| Compound | Symmetry | Functional | Remark | Result |
|---|---|---|---|---|
| Pt(100) on top of LiC(011) | - | ML-r2SCAN+rVV10 with HSE06 band edges | this method failed a lab check | Ec − EF at the interface 1.01 eV |
| CsN3(112) on a CuRhO2(10-14) substrate | - | ML-r2SCAN+rVV10 with HSE06 band edges | - | valence band discontinuity ΔEv (positive if higher in the film) -1.47 eV |
| TaN(110)/ML GaS | - | ML-r2SCAN+rVV10 with HSE06 band edges | this method failed a lab check | Ec − EF at the interface 1.17 eV |
| Te-Ta-Al-Zr-O glass (cation ratio Te:Ta:Al:Zr = 39:26:21:14) | - | ML-r2SCAN+rVV10 | a learned potential made the glass | density 5.70 g/cm^3 |
| NaIr6Ge2(121) slab | P42/m | ML-RPBE | - | RPBE ΔE_ads(*H) -0.63 eV |
| Ba3Ra2F10 | P-1 | ML-HSE06 | - | estimated energy gap 8.33 eV |
| NiCoO4·F2O | C2/c | ML-r2SCAN+U | - | hole eff. mass 6.7 m_e |
| Ba2ZrSe4 | P42/ncm | ML-r2SCAN | - | ΔHf -2.03 eV/atom |
| GaAs0.5625Sb0.4375/Cd0.4375Mg0.5625S on GaAs(001) | - | ML-HSE06 with spin–orbit coupling | this method failed a lab check | valence band discontinuity ΔEv (positive if higher in the first layer) 2.46 eV |
| CdS(0001) covered by Ca | - | ML-r2SCAN | - | interfacial energy -5.27 J/m2 |
| amorphous Hf50Se50 | - | ML-r2SCAN with HSE06's shift | a learned potential made the glass; this method failed a lab check | estimated E_Tauc 2.61 eV |
| CoGa15Si8S8 | C2 | ML-r2SCAN+rVV10 | - | ΔHf -0.32 eV/atom |